Machine-learning estimates for materials that may not exist (not simulated directly).

We ran ML-r2SCAN+rVV10 with HSE06 band edges on a Fddd TiSi₂ (111) contact on Fm3̄m CaS (100), coincidence cell 2 (remark: this method failed a lab check) and found that its hole injection barrier is 2.02 eV.

We ran ML-r2SCAN+rVV10 with HSE06 band edges on Fm-3m Al(111) on P4/nmm LaOF(001) (remark: this method failed a lab check) and found that its hole injection barrier is 4.00 eV.

When a Fm3̄m TiN (100) contact on Pna2₁ MgGeN₂ (100) is calculated with ML-r2SCAN+rVV10 with HSE06 band edges (remark: this method failed a lab check), the hole injection barrier is 2.48 eV.

We ran ML-r2SCAN+rVV10 with HSE06 band edges on a Cmcm VB (010) contact on I4₁/amd YVO₄ (100) (remark: this method failed a lab check) and found that its hole injection barrier is 3.96 eV.

We ran ML-r2SCAN+rVV10 with HSE06 band edges on a P6₃/mmc Zr (0001) contact on R3̄m Bi₂Te₃ (0001) (remark: this method failed a lab check) and found that its hole injection barrier is 0.86 eV.

We ran ML-r2SCAN+rVV10 with HSE06 band edges on an I4/mmm TaNi₂ (001) contact on Pnma Ca₂Sn (100) (remark: this method failed a lab check) and found that its hole injection barrier is 0.04 eV.

When P4/mmm TiAl(110) on I-42d CuAlTe2(001) is calculated with ML-r2SCAN+rVV10 with HSE06 band edges (remark: this method failed a lab check), the hole injection barrier is 0.58 eV.

When a R3̄m Sb (011̄5) contact on R3̄m GaAlCO (011̄2) is calculated with ML-r2SCAN+rVV10 with HSE06 band edges (remark: this method failed a lab check), the hole injection barrier is 0.95 eV.

When a P6̄m2 MoC (101̄0) contact on P6₃/mmc InSe (0001) is calculated with ML-r2SCAN+rVV10 with HSE06 band edges (remark: this method failed a lab check), the hole injection barrier is 0.60 eV.

We ran ML-r2SCAN+rVV10 with HSE06 band edges on Fm-3m Rh(111) on I4/mmm Ba2ZrS4(001) (remark: this method failed a lab check) and found that its hole injection barrier is 2.06 eV.

We ran ML-r2SCAN+rVV10 with HSE06 band edges on Fm-3m LuS(100) on P63/m PrBr3(10-10) (remark: this method failed a lab check; 4f levels left out) and found that its hole injection barrier is 3.94 eV.

When a P6₃/mmc Ti₂AlC (0001) contact on R3c BiAlO₃ (112̄0) is calculated with ML-r2SCAN+rVV10 with HSE06 band edges (remark: this method failed a lab check), the hole injection barrier is 3.01 eV.

We ran ML-r2SCAN+rVV10 with HSE06 band edges on an I4/mmm MoSi₂ (001) contact on P2₁2₁2 As₂SO₆ (001) (remark: this method failed a lab check) and found that its hole injection barrier is 3.51 eV.

When Pm-3m MgPd(100) on P4/nmm BiOBr(001), fit 2 is calculated with ML-r2SCAN+rVV10 with HSE06 band edges (remark: this method failed a lab check), the hole injection barrier is 3.31 eV.

When an I4₁/amd YSi₂ (001) contact on F4̄3m AlSb (110) is calculated with ML-r2SCAN+rVV10 with HSE06 band edges (remark: this method failed a lab check), the hole injection barrier is 0.63 eV.

When a P4₂/nmc Nb₄O₅ (201) contact on Fm3̄m KH (100) is calculated with ML-r2SCAN+rVV10 with HSE06 band edges (remark: this method failed a lab check), the hole injection barrier is 3.49 eV.

When R32 Ni3S2(10-11) on F-43m ZnS(110) is calculated with ML-r2SCAN+rVV10 with HSE06 band edges (remark: this method failed a lab check), the hole injection barrier is 1.80 eV.

We ran ML-r2SCAN+rVV10 with HSE06 band edges on a P6₃/mmc Re (101̄0) contact on P4₂/mnm FeGa₃ (001) (remark: this method failed a lab check) and found that its hole injection barrier is 0.44 eV.

When a Fm3̄m Cu (111) contact on Fm3̄m CdF₂ (110), coincidence cell 3 is calculated with ML-r2SCAN+rVV10 with HSE06 band edges (remark: this method failed a lab check), the hole injection barrier is 4.34 eV.

We ran ML-r2SCAN+rVV10 with HSE06 band edges on a Cmcm Hf₃AlN (001) contact on R3̄ MgTiO₃ (011̄2), coincidence cell 3 (remark: this method failed a lab check) and found that its hole injection barrier is 4.58 eV.

When a P6/mmm ScB₂ (101̄1) contact on P2/c YTaO₄ (001) is calculated with ML-r2SCAN+rVV10 with HSE06 band edges (remark: this method failed a lab check), the hole injection barrier is 4.61 eV.

We ran ML-r2SCAN+rVV10 with HSE06 band edges on Fm-3m Al(111) on P-3m1 AgScSe2(10-10) (remark: this method failed a lab check) and found that its hole injection barrier is 0.70 eV.

We ran ML-r2SCAN+rVV10 with HSE06 band edges on a Pm3̄m CoAl (110) contact on P6₃/mmc InSe (0001) (remark: this method failed a lab check) and found that its hole injection barrier is 0.91 eV.

When Fm-3m PtSn2(111) on R-3 ZnSnF6(01-12) is calculated with ML-r2SCAN+rVV10 with HSE06 band edges (remark: this method failed a lab check), the hole injection barrier is 6.14 eV.

We ran ML-r2SCAN+rVV10 with HSE06 band edges on I4/m Nb5Se4(100) on P63/mmc BaAgSb(0001) (remark: this method failed a lab check) and found that its hole injection barrier is -0.40 eV.

When a P3̄m1 PtTe₂ (0001) contact on Fm3̄m PbPo (111) is calculated with ML-r2SCAN+rVV10 with HSE06 band edges (remark: this method failed a lab check), the hole injection barrier is -0.05 eV.

We ran ML-r2SCAN+rVV10 with HSE06 band edges on a Fm3̄m Ag (111) contact on Fm3̄m PbS (100) (remark: this method failed a lab check) and found that its hole injection barrier is 0.64 eV.

We ran ML-r2SCAN+rVV10 with HSE06 band edges on a Fm3̄m NbN (100) contact on P4/nmm CaHI (001) (remark: this method failed a lab check) and found that its hole injection barrier is 3.70 eV.

We ran ML-r2SCAN+rVV10 with HSE06 band edges on a Pm3̄m PaIr₃ (110) contact on P4̄m2 AlInP₂ (001) [zincblende (100)] (remark: this method failed a lab check) and found that its hole injection barrier is 1.17 eV.

When a Fm3̄m Cu (100) contact on P2₁/c Ag₂SiS₃ (001) is calculated with ML-r2SCAN+rVV10 with HSE06 band edges (remark: this method failed a lab check), the hole injection barrier is 1.56 eV.

We ran ML-r2SCAN+rVV10 with HSE06 band edges on an Im3̄m Nb (110) contact on Pbcn AlTaO₄ (010) (remark: this method failed a lab check) and found that its hole injection barrier is 4.38 eV.

We ran ML-r2SCAN+rVV10 with HSE06 band edges on Pm-3m TmTl(110) on Pnma Sr2Si(100), fit 2 (remark: this method failed a lab check; 4f levels left out) and found that its hole injection barrier is 0.60 eV.